Machine-learning estimates, not calculations

compound & functional & remark & work per unit area to separate the interface into two free surfaces [J/m2] \\
\hline
C2/m Nb6C5(021) on Fm-3m Rh(111) & ML-estimated r2SCAN+rVV10 & - & 3.99 \\
hexagonal Hf(10-10)/cubic SrSe(100) interface & ML-estimated r2SCAN+rVV10 & this method failed a lab check: work of separation & 1.07 \\
CrB-type NiB(110)/hexagonal SrAgP(10-10) interface & ML-estimated r2SCAN+rVV10 & this method failed a lab check: work of separation & 1.58 \\
tetragonal Ti$_{2}$N(111)/tetragonal CdSiAs$_{2}$(110) interface & ML-estimated r2SCAN+rVV10 & this method failed a lab check: work of separation & 2.62 \\
cubic BAs(111)A/trigonal Ac$_{2}$O$_{3}$(0001) interface & ML-estimated r2SCAN+rVV10 & - & 1.59 \\
Fm-3m Rh(111) on P4132 Ta3Al2C(110) & ML-estimated r2SCAN+rVV10 & - & 5.26 \\
Fm-3m Cu(111) on Immm Ti3B4(001) & ML-estimated r2SCAN+rVV10 & - & 3.14 \\
Fm-3m KCl(100) on P63mc CuI(11-20) & ML-estimated r2SCAN+rVV10 & - & 0.17 \\
trigonal GaPO$_{4}$(10-10)/hexagonal CuAlO$_{2}$(11-20) interface & ML-estimated r2SCAN+rVV10 & - & 0.94 \\
P4/mmm MnPd(101) on P-3m1 La2O2Se(0001) & ML-estimated r2SCAN+rVV10 & this method failed a lab check: work of separation & 1.31 \\
R-3c Ni3C(11-23) on P6/mmm NbAu2(10-10) & ML-estimated r2SCAN+rVV10 & - & 4.58 \\
kagome CoSn(10-10)/marcasite-type CuSe$_{2}$(001) interface & ML-estimated r2SCAN+rVV10 & - & 1.88 \\
TiSi$_{2}$(021) [Cmcm]/orthorhombic BaB$_{2}$Se$_{6}$(001) interface & ML-estimated r2SCAN+rVV10 & this method failed a lab check: work of separation & 0.51 \\
D022 NbGa$_{3}$(112)/tetragonal Pt$_{3}$Ge(101) interface & ML-estimated r2SCAN+rVV10 & - & 3.24 \\
orthorhombic MoP$_{2}$(010)/Heusler Co$_{2}$MnSn(110) interface & ML-estimated r2SCAN+rVV10 & - & 2.35 \\
CsCl-type SmRh(110)/chalcopyrite CuInTe$_{2}$(110) interface & ML-estimated r2SCAN+rVV10 & this method failed a lab check: work of separation & 1.69 \\
cubic LiCl(100)/tetragonal Sr$_{3}$Ti$_{2}$O$_{7}$(001) interface & ML-estimated r2SCAN+rVV10 & - & 0.53 \\
hexagonal TaSi$_{2}$(10-11)/tetragonal SnO$_{2}$(100) interface & ML-estimated r2SCAN+rVV10 & this method failed a lab check: work of separation & 2.43 \\
R-3m Y2C(0001) on R-3m Ti5Al2C3(0001) & ML-estimated r2SCAN+rVV10 & - & 2.81 \\
P-3m1 Ti2O(0001) on Fm-3m Pt(110) & ML-estimated r2SCAN+rVV10 & - & 6.55 \\
hexagonal MnSb(10-10)/tetragonal Pr$_{2}$O$_{2}$Te(101) interface & ML-estimated r2SCAN+rVV10 & this method failed a lab check: work of separation & 0.61 \\
rhombohedral Al$_{2}$O$_{3}$(0001)/tetragonal AlInAs$_{2}$(100) [zincblende (110)] interface & ML-estimated r2SCAN+rVV10 & - & 0.85 \\
cubic HfN(100)/tetragonal NiSi$_{3}$P$_{4}$(100) interface & ML-estimated r2SCAN+rVV10 & this method failed a lab check: work of separation & 1.67 \\
L10 NbIr(110)/orthorhombic Fe$_{3}$Al$_{2}$Si$_{4}$(010) interface & ML-estimated r2SCAN+rVV10 & - & 4.2 \\